README: all listed values are machine-learned estimates of what the stated method would give and should not be cited as calculations or measurements. Some random noise has been added.

What does estimated HSE06 give for the sequential binding energy (energy with which the preformed neutral cluster holds one further neutral interstitial) of a dopant-vacancy complex of composition Si3V in Ge after capturing Pd at an interstitial site? about 3.8 eV.
If you need the incremental interstitial binding energy for a single Pt interstitial attached to the vacancy-dopant cluster SbV in Si (silicon) (remark: all defects neutral), estimated HSE06 gives 4.3 eV.
Q: What is the estimated HSE06 E_b for neutral defects (> 0 is attractive) for Pd_Ge-Co_i in zinc-blende SiGe (chemically ordered alloy)? A: about 1.34 eV.
[estimated HSE06] The capture energy (drop in energy on adding one neutral interstitial to the neutral cluster) for diamond cubic Si (Fd-3m) containing the H interstitial attached to the dopant-decorated vacancy N4V is 2.2 eV.
Modelling Bi on Ge's site next to interstitial Cr in zinc-blende SiGe (F-43m, an ordered alloy) with estimated HSE06, one finds that the E_bind for neutral pair from neutral constituents (positive if bound) is about 0.5 eV.
In the estimated HSE06 description of an interstitial Al atom neighboring an interstitial Zn atom in zincblende SiGe (an ordered alloy), the E_bind for neutral pair from neutral constituents (positive if bound) is about 0.93 eV.
For the interstitial detachment energy (cost of moving the added interstitial far from the cluster, all species neutral) for silicon-I containing interstitial vanadium attached to a monovacancy with two Be substituted in its first shell, the estimated HSE06 value is 2.32 eV.
As for the C2V complex in diamond cubic Si (No. 227) after capturing interstitial Ti, the neutral-interstitial binding energy with estimated HSE06 comes out at 4.4 eV.
Density functional theory with estimated HSE06 puts the complex binding energy for neutral pair from neutral constituents (positive = bound) for the F_{Si}-Zn_{i} complex in Si at 3.8 eV.
The predicted binding energy (neutral pair from neutral constituents, positive means attraction) for a manganese interstitial neighboring a copper-for-germanium substitution in zinc-blende Si₀.₅Ge₀.₅ (alloy with ordered site occupancy), using estimated HSE06, is 1.6 eV.
Density functional theory with estimated HSE06 puts the total neutral-cluster binding energy for a vacancy whose nearest neighbours include one Ge and three Be in Si-I at 5.19 eV.
Note on a defect pair of Ge-site Ag and Ge-site Bi in zinc-blende SiGe (#216, ordered alloy structure): E_bind for neutral defects (> 0 is attractive) with estimated HSE06 is 0.9 eV.
Evaluating the attachment energy (one extra neutral interstitial joining a neutral cluster, positive if bound) for B at an interstitial site bound to the vacancy-dopant cluster Te3V in silicon-I with estimated HSE06 gives 1.82 eV.
What does estimated HSE06 give for the binding energy (positive if they attract) (between neutral defects) of a vacancy of Ge next to Mn on Ge's site in diamond-cubic Ge (Fd-3m)? 1.2 eV.
For the binding energy for neutral defects (positive means attraction) of substitutional F on the Ge site next to the Mn interstitial in zinc-blende SiGe (an ordered alloy), estimated HSE06 yields 2.2 eV.
Our estimated HSE06 estimate of the binding energy of the complex for neutral defects (isolated defects minus complex) for a pair made of Zr substituting for Ge and vanadium substituting for Si in zinc-blende Si0.5Ge0.5 (#216, ordered alloy structure) is 2.2 eV.
Our estimated HSE06 estimate of the binding energy of the added interstitial for an extra N atom between lattice sites added to a cluster of one Te substituted next to a vacancy in diamond-cubic Ge (remark: all defects neutral) is 3.1 eV.
For O replacing Si next to O replacing Si in zinc-blende Si$_{0.5}$Ge$_{0.5}$ (ordered alloy structure), the binding energy (positive if they attract) (between neutral defects) expected from estimated HSE06 is 0.9 eV.
